Surrogate-model predictions

| Crystal | Symmetry | Case | Functional | Remark | Result |
|---|---|---|---|---|---|
| 4H-carborundum | - | (Cu_i–C_i) defect complex | estimated HSE | shallow levels aren't counted | (0/-1) defect level below the bottom of the conduction band 1.07 eV |
| cubic boron nitride | F-43m, no. 216 | (Ta_B–C_B) defect complex | estimated HSE | shallow levels aren't counted | (+1/0) defect level above the top of the valence band 4.21 eV |
| orthorhombic disilicon dinitride oxide | Cmc2_1, no. 36 | (V_O–Zr_Si) defect complex | ML-predicted HSE | - | pairing energy (> 0 is attractive) for Fermi energy at mid-gap 0.86 eV |
| HfSiO4 | I41/amd | Na on Si's site next to P on Si's site | surrogate HSE | shallow levels aren't counted | (0/-1) defect level above the top of the valence band 2.25 eV |
| cubic BAs | F-43m | La on B's site next to Si on B's site | ML-HSE | - | pairing energy (> 0 is attractive) for neutral defects -0.04 eV |
| zinc-blende aluminium arsenide | F-43m, no. 216 | (Sr_Al–Si_Al) defect complex | surrogate HSE | - | pairing energy (> 0 is attractive) for Si_Al• + Sr_Al× -> (Si_Al–Sr_Al)• 0.3 eV |
| α-quartz silicon dioxide | - | (Sb_Si–P_O) defect complex | ML-estimated HSE | - | pairing energy (> 0 is attractive) for P_O• + Sb_Si• -> (P_O–Sb_Si)•• 0.25 eV |
| antiferrodistortive strontium titanium oxide | - | (Sn_Sr–Sn_Sr) defect complex | ML-estimated HSE | - | pairing energy (> 0 is attractive) for Fermi energy at mid-gap 0.16 eV |
| hexagonal tungsten disulphide | P6_3/mmc, no. 194 | P diffusing interstitially, bulk 2H, 1+ charge state | estimated HSE | - | migration barrier 1.18 eV |
| α-gallium(III) nitride | - | (Na_Ga–As_N) defect complex | ML-HSE | shallow levels aren't counted | (+3/+2) defect level above the top of the valence band 0.15 eV |
| bixbyite indium sesquioxide | - | (Na_i–C_O) defect complex | ML-estimated HSE | shallow levels aren't counted | (+7/+5) defect level below the bottom of the conduction band 1.51 eV |
| cubic gallium(III) phosphide | F-43m, no. 216 | Sb diffusing interstitially, zinc-blende, 3+ charge state | ML-predicted r²SCAN | - | migration barrier 1.6 eV |
| ZrSiO4 | I41/amd | Mg on Si's site next to P on Si's site | surrogate HSE | - | pairing energy (> 0 is attractive) for Mg_Si′′ + P_Si′ -> (Mg_Si–P_Si)′′′ -0.21 eV |
| bromellite (beryllia) | - | (N_i–Zn_Be) defect complex | ML-estimated HSE | - | pairing energy (> 0 is attractive) for Fermi energy at mid-gap 0.39 eV |
| monoclinic ordered Hf0.5Zr0.5O2 | Pc, no. 7 | (Sr_Hf–Fe_Hf) defect complex, ordered alloy | ML-estimated HSE | - | pairing energy (> 0 is attractive) for Fe_Hf• + Sr_Hf• -> (Fe_Hf–Sr_Hf)•• 0.42 eV |
| B4 zinc(II) oxide | - | (Li_i–Cr_i) defect complex | ML-HSE | - | pairing energy (> 0 is attractive) for neutral defects 0.27 eV |
| monoclinic indium gallium zinc oxide | P2/m, no. 10 | (F_O–B_In) defect complex, ordered alloy | ML-estimated HSE | - | pairing energy (> 0 is attractive) for neutral defects 0.62 eV |
| diamond cubic Si | Fd-3m | Bi on Si's site next to H on Si's site | ML-HSE | - | pairing energy (> 0 is attractive) for Fermi energy at the conduction band edge 1.27 eV |
| polar orthorhombic hafnium dioxide | Pca2_1, no. 29 | (N_i–Lu_Hf) defect complex | estimated HSE | - | pairing energy (> 0 is attractive) for Lu_Hf× + N_i••• -> (Lu_Hf–N_i)••• 0.94 eV |
| α-Al2O3 | R-3c | Cl on O's site next to interstitial N | surrogate HSE | - | pairing energy (> 0 is attractive) for neutral defects 5.14 eV |
| rutile titania | - | (F_O–Cu_Ti) defect complex | ML-HSE | shallow levels aren't counted | (+2/+1) defect level below the bottom of the conduction band 3.18 eV |
| cubic indium(III) phosphide | F-43m, no. 216 | N diffusing interstitially, zinc-blende, 1- charge state | estimated r²SCAN | - | migration barrier 1.54 eV |
| 2H-tungsten(IV) selenide | - | (Ti_W–Sn_W) defect complex | ML-HSE | - | pairing energy (> 0 is attractive) for Sn_W′ + Ti_W′′ -> (Sn_W–Ti_W)′′′ -0.78 eV |
| rock-salt magnesia | - | (S_O–Fe_Mg) defect complex | ML-predicted HSE | shallow levels aren't counted | (-1/-2) defect level above the top of the valence band 6.39 eV |
| cubic zinc(II) selenide | - | (Ti_Zn–N_Se) defect complex | ML-HSE | - | pairing energy (> 0 is attractive) for N_Se′ + Ti_Zn× -> (N_Se–Ti_Zn)′ 0.31 eV |
| wurtzite aluminium nitride | - | (Ni_i–Y_Al) defect complex | ML-estimated HSE | shallow levels aren't counted | (+2/+1) defect level above the top of the valence band 1.25 eV |
| GaAs | F-43m | O migration by the interstitial mechanism, zinc-blende, charge -2 | surrogate r²SCAN | - | migration barrier 1.76 eV |
| cubic carbon | Fd-3m, no. 227 | (H_i–Be_i) defect complex | ML-estimated HSE | - | pairing energy (> 0 is attractive) for Be_i× + H_i′ -> (Be_i–H_i)′ 1.26 eV |
| monoclinic zirconium oxide | P2_1/c, no. 14 | (Si_Zr–As_Zr) defect complex | estimated HSE | shallow levels aren't counted | (-1/-3) defect level above the top of the valence band 4.52 eV |
| cubic gold | Fm-3m, no. 225 | migration of the Cl_Au–V_Au pair, fcc | estimated r²SCAN | - | migration barrier 0.48 eV |
| 2H-molybdenum(IV) sulfide | - | (Ni_i–F_i) defect complex | ML-HSE | - | pairing energy (> 0 is attractive) for neutral defects 1.27 eV |
| alpha-quartz germanium oxide | - | (Mn_i–N_O) defect complex | ML-predicted HSE | - | pairing energy (> 0 is attractive) for Fermi level at the host's own trapped hole's level -1.61 eV |